{"formula": "barium titanate/NaNb0.75Sb0.25O3 heterojunction, (001) orientation, at the in-plane lattice constant of SrTiO3", "xc": "an ML model of a dielectric-dependent hybrid + SOC", "remark": "this method failed a lab check", "valence band step from NaNb0.75Sb0.25O3 to BaTiO3 [eV]": 0.65}
{"formula": "Mg", "sg": "Fm-3m", "case": "dilute Ag solute", "xc": "ML-r2SCAN", "impurity solution energy relative to its pure element [eV]": -0.18}
{"formula": "tetragonal Al2BaCa2N4", "sg": "No. 83", "case": "(110) surface plane", "xc": "ML-r2SCAN", "IP [eV]": 1.81}
{"formula": "monoclinic O3SeSr", "sg": "No. 14", "xc": "ML-r2SCAN", "mh* [m₀]": 5.3}
{"formula": "cubic Co3Sc9Sn4", "sg": "No. 221", "xc": "ML-r2SCAN", "room-temperature resistivity [uOhm cm]": 90}
{"formula": "trigonal F6Ni2Sr", "sg": "No. 162", "case": "Sr/Ni site exchange, charge: 0", "xc": "ML-r2SCAN+U", "formation energy of a close antisite pair [eV]": 2.69}
{"formula": "walstromite (BaCa2O9Si3)", "case": "point defect N_{O}, at the chemical potential limit most favorable to the defect", "xc": "ML-r2SCAN with HSE06 band edges", "remark": "further charges may be stable", "energy of defect formation with the Fermi level at the gap centre [eV]": 1.06}
{"formula": "β-Al0.75In0.25GaO3/β-Al1.5In0.25Ga0.25O3 heterojunction, (010) orientation, at the in-plane lattice constant of β-Ga2O3", "xc": "an ML model of a dielectric-dependent hybrid + SOC", "remark": "this method failed a lab check", "conduction band step from β-Al0.75In0.25GaO3 to β-Al1.5In0.25Ga0.25O3 [eV]": 0.46}